Neural-network predictions (not first-principles results):

ML-r2SCAN predicts that WMo2C3 (P-6m2) has a reflectivity for light of wavelength 633 nm of 48.2 %.